# Surrogate-model predictions for real and hypothetical materials (not calculations)

| formula | theory | remark | barrier height Φ_Bn [eV] |
|---|---|---|---|
| monolayer WSSe (Se side down) on Mg(10-10) | ML-r²SCAN+rVV10 with HSE06 band edges | this method failed a lab check | 0.6 |